Crystal, Space group, System, Theory, Remark, Result
β-AlGaO3/β-Al0.25In0.25Ga1.5O3 on β-Al0.5Ga1.5O3(001), -, -, an ML model of a dielectric-dependent hybrid + SOC, this method failed a lab check, valence band offset of the first layer with respect to the second layer -0.16 eV
trigonal Mg2SeS, P3m1, Se vacancy, ML-r2SCAN with HSE06 band edges, further charges may be stable, (+/0) charge transition level above the VBM 2.18 eV
triclinic technetium(IV) oxide, P1, -, ML-r2SCAN+U, -, shear modulus of elasticity 99 GPa
ZrTe2(0001) (P-3m1) grown on NbB2(0001) (P6/mmm), -, -, ML-r2SCAN+rVV10, this method failed a lab check, work of separation per unit area 1.88 J m⁻²
Na3Ce2InS6, C2/m, -, ML-r2SCAN meta-GGA, -, shear modulus of elasticity 26.2 GPa
film of Ta2Ni(110) (I4/mcm) on CuBSe2(110) (I-42d), -, -, ML-r2SCAN+rVV10 with HSE06 band edges, this method failed a lab check, Φ_Bn 1.43 eV
triclinic BaGeB2S6, P1, -, ML-r2SCAN meta-GGA, -, high-frequency dielectric constant ε_∞ (r2SCAN) 5.70
VNi3/Ga2AsP(001) Schottky junction, -, -, ML-r2SCAN with HSE06 band edges, this method failed a lab check, Φ_Bn 1.08 eV
trigonal aluminum hafnium sulfide (Al2HfS5), P3m1, -, ML-r2SCAN+rVV10, -, formation energy from the elements -1.43 eV per atom
BaHCl(001) (P4/nmm)/As2Te3(001) (C2/m), -, -, ML-r2SCAN+rVV10 with HSE06 band edges, -, valence band offset of the film with respect to the substrate -1.43 eV
tetragonal TmCuSb2O8, I-4, -, ML-r2SCAN meta-GGA, 4f levels left out, estimated E_g 0.85 eV
GaAs/In0.3125Al0.6875P on InP(001), -, -, ML-HSE06 + SOC, this method failed a lab check, conduction band offset of the second layer with respect to the first layer 0.28 eV
melt-quenched amorphous Si0.43Ta0.42Y0.15O1.553N0.388, -, -, an ML model of a learned potential, -, specific mass 5.23 g/cm³
hexagonal aluminum niobium oxide (AlNb3O6), P6322, at 300 K, ML-r2SCAN+U, -, lattice contribution to thermal conductivity in the isotopically pure limit 26.5 W/mK
SrSbS2F, P-1, -, ML-r2SCAN and HSE06, -, ε_inf 5.48
tetragonal LaSc5InAg2Ge4, I4/mmm, -, ML-r2SCAN meta-GGA, -, electrical resistivity at 300 K 59 μΩ cm